Estimated by a model fitted to DFT

estimated r2SCAN meta-GGA predicts that Mo migration by the interstitial mechanism in ZnSe (F-43m) (zinc-blende, charge +1) has a migration barrier of 0.91 eV.
estimated r2SCAN meta-GGA predicts that the Sb–vacancy pair moving on the Ti sublattice in O2 Ti1 (P42/mnm, #136) (rutile, -3 charge state) has a migration barrier of 2.34 eV.
ML-r2SCAN meta-GGA gives the Y–vacancy pair moving on the Ta sublattice in N1 Ta1 (P-6m2, #187) (WC-type) a migration barrier of 4.02 eV.
ML-predicted r2SCAN meta-GGA predicts that H migration by the interstitial mechanism in BAs (F-43m) (zinc-blende, charge +1) has a migration barrier of 0.64 eV.
ML-estimated r2SCAN meta-GGA gives In(i) diffusion in C1 Si1 (P63mc, #186) (4H, +1 charge state) a migration barrier of 2.13 eV.
surrogate r2SCAN meta-GGA gives Au(i) diffusion in Al2 O3 (C2/m, #12) (θ-phase, +3 charge state) a migration barrier of 1.17 eV.
surrogate HSE06 hybrid DFT gives Au migration by the interstitial mechanism in YOF (R-3m) (rhombohedral, charge +3) a migration barrier of 1.85 eV.
ML-estimated r2SCAN meta-GGA gives As(i) diffusion in O4 Si1 Zr1 (I41/amd, #141) (zircon-type, -1 charge state) a migration barrier of 0.65 eV.
ML-predicted HSE06 hybrid DFT predicts that Be(i) diffusion in Al1 La1 O3 (R-3c, #167) (rhombohedral, +2 charge state) has a migration barrier of 1.38 eV.
ML-r2SCAN meta-GGA gives the Li–vacancy pair moving on the Ni sublattice in Ni1 Si2 (Fm-3m, #225) (fluorite-type) a migration barrier of 3.15 eV.
ML-r2SCAN meta-GGA gives Mn migration by the interstitial mechanism in AlN (P63mc) (wurtzite, charge 0) a migration barrier of 1.19 eV.
ML-estimated HSE06 hybrid DFT predicts that Cd(i) diffusion in O2 Si1 (P3221, #154) (α-quartz, +2 charge state) has a migration barrier of 0.15 eV.
ML-predicted HSE06 hybrid DFT gives the Zr–vacancy pair moving on the Zn sublattice in S1 Zn1 (F-43m, #216) (zinc-blende, neutral) a migration barrier of 1.64 eV.
surrogate r2SCAN meta-GGA predicts that Zr(i) diffusion in Si (Fd-3m, #227) (diamond-cubic, +1 charge state) has a migration barrier of 2.3 eV.
ML-predicted r2SCAN meta-GGA gives the Be–vacancy pair moving on the Hf sublattice in Hf1 O2 (Pca21, #29) (polar orthorhombic, -6 charge state) a migration barrier of 1.87 eV.
ML-estimated r2SCAN meta-GGA predicts that C(i) diffusion in Ge1 O2 (P42/mnm, #136) (rutile, neutral) has a migration barrier of 1.7 eV.